ML estimates for known or invented materials

1. non-crystalline P₂O₅-TiO₂-HfO₂ (35.1 mol% HfO₂ and 29.9 mol% P₂O₅, balance TiO₂): ML-r²SCAN+rVV10 (remark: a learned potential made the glass) Young's modulus 78 GPa
2. cubic NiSi₂(110) on trigonal Hf₂N₂S(011̄1): ML-r²SCAN+rVV10 (remark: this method failed a lab check) work of separation 1.15 J/m²
3. crystalline Pt3Nb on amorphous HfO2 with 4.5 O/nm² between them: ML-r2SCAN (remark: a learned potential made the glass; this method failed a lab check) effective work function 5.22 eV
4. Pd [Fm-3m], dilute Sc solute: ML-r2SCAN heat of solution from its element -3.69 eV
5. AgPd₆Sb [P4/mmm]: ML-r2SCAN resistivity at 300 K 17.7 μΩ cm
6. Au(100) contact to 1L-PtTe₂: ML-r²SCAN+rVV10 with HSE06 band edges (remark: this method failed a lab check) electron barrier 0.79 eV
7. PoSn₅Te₄ [I4/m]: ML-r²SCAN+rVV10 plasma frequency 1.73 eV
8. monolayer MoSe2 on RhTe2: ML-r²SCAN+rVV10 with HSE06 band edges (remark: this method failed a lab check) electron barrier 0.99 eV
9. interface of In₀.₀₆₂₅Ga₀.₉₃₇₅As₀.₉₃₇₅P₀.₀₆₂₅ with Zn₀.₃₇₅Mg₀.₆₂₅S₀.₈₇₅Se₀.₁₂₅ on a (001) ZnSe substrate: ML-HSE06 + spin-orbit coupling (remark: this method failed a lab check) electron barrier from the first layer into the second 0.42 eV
10. amorphous Te90W10 oxide: ML-r2SCAN (remark: a learned potential made the glass) static dielectric constant 25.5
11. Ba3ZnGe2O8 [P-3m1]: ML-r2SCAN mean electron effective mass 0.38 electron masses
12. BaLa₂O₅Pd [P4/mbm], barium-site potassium (K_Ba): ML-r²SCAN with HSE06 band edges (remark: further charges may be stable) transition level above valence band (0/-1) 0.59 eV
13. Ba₇Cd₇O₁₂S₇Sb₂ [P1̄], neutral vacant oxygen site (Va_O), O-rich: ML-r2SCAN formation energy 2.34 eV
14. non-crystalline Ta₂O₅-GeO₂-P₂O₅ (21.4 mol% GeO₂ and 9.8 mol% P₂O₅, balance Ta₂O₅): ML-r²SCAN with HSE06's shift (remark: a learned potential made the glass; this method failed a lab check) predicted Tauc gap 4.77 eV
15. BaCr₂CuO₈ [P1̄]: ML-r²SCAN+U hole mass 8.1 m_e
16. hexagonal yttrium indate [P6₃cm], neutral vacant oxygen site (Va_O), O-rich: ML-r2SCAN formation energy 4.28 eV